Neural-network predictions for possibly hypothetical materials (not simulated directly):

We ran ML-r²SCAN on Mg4Pt2SnSi (P-6m2) and found that its shear modulus is 55 GPa.
We ran ML-r²SCAN on Ta2PdS4 (C2/m, monoclinic) and found that its Drude plasma frequency is 2.28 eV.
We ran ML-r2SCAN+rVV10 with HSE06 band edges on monolayer GaTe/Bi(01-12) (remark: this method failed a lab check) and found that its electron Schottky barrier is 0.59 eV.
When crystalline Ir3Ru/a-SiO2 is calculated with ML-r²SCAN (remark: a learned potential made the glass), the unrelaxed work of adhesion is 0.55 J m-2.
When AlSiS3 (Amm2, orthorhombic) (300 K) is calculated with ML-r2SCAN+rVV10, the monoisotopic lattice thermal conductivity is 13.2 W/mK.
When a-BN:H (54 at.% B, 21 at.% N and 25 at.% H, mass density 2.319 g cm⁻³) is calculated with ML-r2SCAN+rVV10 (remark: a learned potential made the glass), the Young's modulus is 287 GPa.
When a-Ga23.5Nb10Zr2.1O64.4 is calculated with ML-r2SCAN+rVV10 (remark: a learned potential made the glass), the Young's modulus is 94 GPa.
When the Ge_Ru + Ru_Ge antisite pair in Ru2ScGe2 (I4/mmm, tetragonal) (charge: 0) is calculated with ML-r²SCAN, the formation energy of a pair of neighbouring anti-site defects is 2.75 eV.
We ran ML-r2SCAN+rVV10 on the B1 MgO(100)/trigonal La2O3(0001) interface (remark: this method failed a lab check) and found that its work of separation (WoS) is 0.75 J m-2.
We ran ML-r²SCAN on Sn2Ni27Cu10In6Ti3 (Amm2, orthorhombic) and found that its predicted band gap is 0.00 eV.
When F-terminated diamond(111) covered by LaPt2 is calculated with ML-r2SCAN with HSE06 band edges (remark: this method failed a lab check), the electron Schottky barrier is 0.43 eV.
When the SnRb3Br5 (211) surface (P4/mbm, tetragonal) is calculated with ML-r2SCAN+rVV10, the surface formation energy is 0.22 J m-2.
We ran ML-r2SCAN, quasi-harmonic to first order on ZrSr2O4 (I4/mmm, tetragonal) and found that its mean linear thermal expansion coefficient at 300 K from r2SCAN is 10.5 10⁻⁶/K.
We ran ML-r2SCAN+rVV10 on the CdLi2GeO4 (101) surface (P1, triclinic) and found that its surface formation energy is 0.99 J m-2.
When the SrCO3 (201) surface (Pnma, orthorhombic) is calculated with ML-r²SCAN, the surface formation energy is 0.52 J m-2.
When the Ru(Na) alloy at 900 K is calculated with ML-r²SCAN, the ΔG_seg (bulk → GB) is -0.92 eV.
We ran ML-r²SCAN on AgRu2Si (P4/mmm, tetragonal) (remark: without LO-TO splitting) and found that its highest-frequency Γ mode without LO–TO splitting is 356 cm-1.
When largely disordered CdZr/a-Al2O3 is calculated with ML-r²SCAN (remark: a learned potential made the glass; this method failed a lab check), the effective metal work function is 3.65 eV.
We ran ML-r2SCAN with HSE06 band edges on Zn on Cu's site in MgZnCu4Sn2Te8 (I-4) (remark: further charges may be stable) and found that its trap level Et − Ev (+/0) is 0.67 eV.
We ran ML-r²SCAN on the Ga_In + In_Ga antisite pair in GaIn3P4 (R3m, rhombohedral) (charge: 0) and found that its formation energy of a pair of neighbouring anti-site defects is -0.29 eV.
When Y2TeO6 (P321, trigonal) is calculated with ML-r²SCAN, the high-frequency dielectric constant ε∞ is 3.63.
We ran ML-r²SCAN on the Ga2ScY2 (110) surface (C2/m, monoclinic) and found that its workfunction is 3.02 eV.
When a-Mg21.2Si11.6Sn4.8Nb2.4O60 is calculated with ML-r2SCAN with HSE06's shift (remark: a learned potential made the glass; this method failed a lab check), the predicted Eg (Tauc) is 4.50 eV.
We ran ML-r2SCAN+rVV10 with HSE06 band edges on monolayer WSi2N4/TiC(100) (remark: this method failed a lab check) and found that its electron Schottky barrier is 1.39 eV.
When gallium-site yttrium in AlGa3Sb4 (P-43m, cubic) (at the chemical potential limit most favorable to the defect) is calculated with ML-r2SCAN+rVV10 with HSE06 band edges (remark: further charges may be stable), the E_form (EF at midgap) is 2.27 eV.
When Sn2ZnCa3 (Pnma, orthorhombic) is calculated with ML-r2SCAN, quasi-harmonic to first order, the mean linear thermal expansion coefficient at 300 K from r2SCAN is 16.8 10⁻⁶/K.
When the SrSi2O5 (001) surface (Cmce, orthorhombic) is calculated with an ML model of the study of adsorption in HSE06+D4 (starting from r2SCAN's structures), the energy change on hydrogen adsorption using the HSE06 hybrid functional with Grimme's D4 dispersion is 2.28 eV.
When PdGeSe3 (C2/m, monoclinic) (300 K) is calculated with ML-r2SCAN+rVV10, the monoisotopic lattice thermal conductivity is 8.1 W/mK.
We ran ML-r²SCAN on RbZnBH4Cl2 (P21/m, monoclinic) and found that its CBM effective mass is 0.66 m0.
When the (100) surface of Sr3Ga2N4 (Pnnm) (from the bulk band edges) is calculated with ML-r2SCAN+rVV10, the VBM depth below vacuum is 2.51 eV.
We ran ML-HSE on NbF5 (Pnma, orthorhombic) and found that its predicted band gap is 7.18 eV.
When the NbZr3C (110) surface (C2/m, monoclinic) is calculated with ML-r²SCAN, the E_ads(H) from r2SCAN is -1.25 eV.